Estimates, from a fitted model

Columns: ML-estimated direct gap [eV]; ML-estimated melting point [K]; ML-estimated volume per atom V₀ [Å³/atom]; ML-estimated band gap [electron volts]; ML-estimated Debye temperature Θ_D [K]
In0.09Fe1.91O3 | 2.2 1709 10.30 2.2 562
Ba$_{0.08}$Sr$_{0.92}$TiO$_{3}$ | 3.7 2186 12.00 3.3 504
Ba$_{0.12}$Sr$_{0.88}$TiO$_{3}$ | 3.7 2137 12.04 3.3 500
LuV5S14 (C2/c) | 0.9 1209 19.77 0.57 287
Cd$_{0.31}$Zn$_{0.69}$O | 2.4 1817 13.06 2.7 352
Si$_{0.84}$In$_{0.16}$S | 2.7 1096 22.4 2.2 291
TlICl$_{2}$ | 2.7 428 32.9 2.2 108
Sn$_{0.891}$Ga$_{0.109}$S | 1.4 946 24.9 1.2 222
Cs$_{2}$AgBiBr$_{4.79}$I$_{1.21}$ | 2.5 818 37.7 2.2 132
orthorhombic K$_{14}$PtSb$_{16}$ (Pmn2$_{1}$, #31) | 0.9 840 37.9 0.74 165
Zn$_{2}$SiSnP$_{4}$ | 2.2 1379 20.8 1.9 406
Rb3Zr2As5S18 | 2.5 895 26.1 2.2 205
CaGeO$_{2.4}$B$_{0.6}$ | 3.4 1397 15.11 3.3 394
Ce$_{0.8}$Pr$_{0.2}$Pd$_{0.88}$Bi | 0.66 1481 26.2 0.21 204
SrSn$_{2}$TeS$_{4}$ | 2.0 1071 26.3 1.7 211
Sn$_{0.94}$Ag$_{0.06}$O | 2.4 1082 18.62 1.8 263
Cd$_{2}$Os$_{2}$S$_{0.35}$O$_{6.65}$ | 0.59 1440 12.56 0.54 350
CsZnAsS$_{4}$ | 3.1 908 28.1 2.8 192
TeH$_{4}$C$_{9}$SO$_{2}$ | 2.6 604 13.21 2.4 223
Na2PdSi2 | 1.2 1022 21.1 1.0 303
triclinic NaMo$_{2}$As$_{3}$O$_{13}$ (P-1, #2) | 3.4 963 13.67 2.9 363
Al$_{0.25}$Ga$_{1.75}$O$_{3}$ | 5.3 1886 10.39 5.1 580
TlYS$_{2}$ | 3.0 1578 25.7 2.1 228
(FH$_{3}$NH$_{3}$)$_{3}$Sb$_{2}$I$_{9}$ | 2.9 486 18.86 2.0 144